Wherever a method is named below, the value is a machine-learned estimate of what it would give, not a calculation or measurement. Some random noise has been added.

Q: What is the ML-estimated r2SCAN+rVV10 relaxed separation work (lower of the values for leaving the impurity on the film or on the substrate) for the Ag(111)-on-W5Si3-type Mo5Si3(101) interface carrying S impurities at 2.9e14 cm⁻² (remark: this method has passed no lab check, and failed one on pairs that react)? A: 1.6 J/m2.
For the film-substrate work of separation (including relaxation, with the impurity remaining on the surface where it is more stable) of Pd(001) in contact with polar orthorhombic hafnia-type ZrO2(110) across an interface containing C at a dose of 4.5e14 cm^-2 (remark: not checked against measurements), ML-estimated r2SCAN yields 0.94 J/m2.
When a layer of Mg(0001) on a substrate of rock salt-type MgO(001) with 6.2 atoms of B per square nanometre sandwiched between them (remark: this method failed a lab check: a work of adhesion's change between two substrates) is treated with ML-estimated r2SCAN+rVV10, the interfacial work of separation is about 0.3 J/m².
For the relaxed work of separation (cost per unit area of detaching the film, with the impurity on the more favourable face) of rock salt-type ZrN(001) covered first with 12.4 atoms of H per square nanometre and then with Ta(110) (remark: this method has passed no lab check, and failed one on pairs that react), ML-estimated r2SCAN+rVV10 yields 1.84 J/m².
The work of separation (relaxed separated slabs minus the joined interface, per unit area, with the impurity on its preferred side) for Pt(111) on PtCoO2(01-12) (delafossite structure) with S at 2/3 monolayer coverage trapped beneath the film (remark: this method has passed no lab check, and failed one on pairs that react), according to ML-estimated r2SCAN+rVV10, is 1.3 J/m².
With the ML-estimated r2SCAN functional, the relaxed work of separation (impurity left on the energetically preferred surface) for Pd(111) on MoO2(100) (tugarinovite structure) with a sheet density of 1.2e15 F atoms per cm² where the two meet (remark: not checked against measurements) works out to about 0.3 J/m2.
Note that the ML-estimated r2SCAN work of separation (relaxed, with the impurity staying on whichever surface gives the lower energy) for Au(111) on O-ended PtCoO2(0001) (delafossite structure) with 1.0e15 atoms/cm² of F trapped beneath the film (remark: not checked against measurements) is 0.26 J/m2.
